| Compound | Space group | Functional | Poisson ratio |
|---|---|---|---|
| Rh2Pd | C2/m | ML-r²SCAN | 0.309 |
| PuRh2 | Imma, no. 74 | ML-r²SCAN | 0.366 |
| Y3Zn9Sn2 | Immm, no. 71 | ML-r²SCAN | 0.259 |
| La6Ga2Ag12Ge3Pt6 | P2/m, no. 10 | ML-r²SCAN | 0.357 |